Estimates for ideal, clean interfaces

ML-r²SCAN+rVV10 run on LaNi2 (111)/Sr3P2O8 (0001) interface (remark: this method failed a lab check: work of separation) finished: work of separation = 1.25 J/m^2
ML-r²SCAN+rVV10 run on Fe (110)/Ba3SnO (100) interface finished: work of separation = 1.94 J/m^2
ML-r²SCAN+rVV10 run on HoAs (100)/Bi12GeO20 (110) interface (remark: this method failed a lab check: work of separation) finished: work of separation = 1.04 J/m^2
ML-r²SCAN+rVV10 run on ZrN (100)/YSe (100) interface finished: work of separation = 0.89 J/m^2
ML-r²SCAN+rVV10 run on Nb5N6 (0001)/SrGa4 (112) interface finished: work of separation = 1.91 J/m^2
ML-r²SCAN+rVV10 run on NbAs (001)/HfGe2 (010) interface finished: work of separation = 4.22 J/m^2
ML-r²SCAN+rVV10 run on Pnma Nb2C(100) on P42/mnm CrO2(100) finished: work of separation = 3.23 J/m^2
ML-r²SCAN+rVV10 run on Rh2P (111)/CuAl (10-1) interface finished: work of separation = 3.14 J/m^2
ML-r²SCAN+rVV10 run on film of CuAu (101) on scheelite-structured LiYF4 (112) (remark: this method failed a lab check: a work of adhesion's change between two substrates) finished: work of separation = 0.44 J/m^2
ML-r²SCAN+rVV10 run on NbIr3 (111)/Cr2O3 (01-12) interface (remark: this method failed a lab check: work of separation) finished: work of separation = 2.62 J/m^2
ML-r²SCAN+rVV10 run on Zr5Al3C (0001)/tetragonal MoO2 (100) interface finished: work of separation = 2.85 J/m^2
ML-r²SCAN+rVV10 run on Pm-3n Cr3Si(100) on P42/mcm AgTaF6(001) (remark: this method failed a lab check: work of separation) finished: work of separation = 1.52 J/m^2
ML-r²SCAN+rVV10 run on R-3m LaCuO2(01-12) on Pnnm FeSe2(101) finished: work of separation = 0.58 J/m^2
ML-r²SCAN+rVV10 run on film of Sb (0001) on Al-terminated γ-LiAlO2-structured LiAlO2 (101) (remark: this method failed a lab check: a work of adhesion's change between two substrates) finished: work of separation = 0.37 J/m^2
ML-r²SCAN+rVV10 run on CdCN2 (01-12)/Cs2TeCl6 (110) interface finished: work of separation = 0.33 J/m^2
ML-r²SCAN+rVV10 run on ScPtSb (110)/GeS (001) interface finished: work of separation = 0.94 J/m^2
ML-r²SCAN+rVV10 run on LaCuO3 (11-20)/Pt5Se4 (001) interface finished: work of separation = 0.92 J/m^2
ML-r²SCAN+rVV10 run on P-3m1 SrMg2Sb2(0001) on F-43m ZnSe(110) finished: work of separation = 0.65 J/m^2
ML-r²SCAN+rVV10 run on Re (10-11)/SrCaGe (100) interface (remark: this method failed a lab check: work of separation) finished: work of separation = 1.5 J/m^2
ML-r²SCAN+rVV10 run on bcc W (100)/BiOBr (001) interface (remark: this method failed a lab check: work of separation) finished: work of separation = 0.78 J/m^2
ML-r²SCAN+rVV10 run on FePt (001)/CdF2 (111) interface (remark: this method failed a lab check: work of separation) finished: work of separation = 1.36 J/m^2
ML-r²SCAN+rVV10 run on Pnma BaCeO3(001) on R-3m KBiS2(10-14) finished: work of separation = 0.68 J/m^2
ML-r²SCAN+rVV10 run on Im-3m Mo(110) on Pnma CaTiO3(100) (remark: this method failed a lab check: work of separation) finished: work of separation = 2.23 J/m^2
ML-r²SCAN+rVV10 run on Fm-3m VN(100) on F-43m ScPtSb(100) (remark: this method failed a lab check: work of separation) finished: work of separation = 1.32 J/m^2
ML-r²SCAN+rVV10 run on Cccm SrGa2Te4(010) on P63/mmc Zr2N2S(0001) finished: work of separation = 0.44 J/m^2
ML-r²SCAN+rVV10 run on Fm-3m HfC(100) on C2/c GdNbO4(010) (remark: this method failed a lab check: work of separation) finished: work of separation = 1.26 J/m^2
ML-r²SCAN+rVV10 run on P6/mmm CoSn(20-21) on Immm Na2PtO2(001) (remark: this method failed a lab check: work of separation) finished: work of separation = 0.61 J/m^2
ML-r²SCAN+rVV10 run on TbPO4 (110)/cubic GeTe (100) interface finished: work of separation = 0.33 J/m^2
ML-r²SCAN+rVV10 run on Pd(001) on ZrN(110) (rock salt structure) (remark: this method has passed no lab check, and failed one on pairs that react) finished: work of separation = 4.17 J/m^2
ML-r²SCAN+rVV10 run on BaO2 (001)/Ca4Al6O13 (100) interface finished: work of separation = 0.99 J/m^2
ML-r²SCAN+rVV10 run on YGe (010)/Ni3S2 (10-11) interface finished: work of separation = 2.01 J/m^2
ML-r²SCAN+rVV10 run on TiN(001) on CaO(001) (rock salt structure) (remark: this method failed a lab check: a work of adhesion's change between two substrates) finished: work of separation = 0.69 J/m^2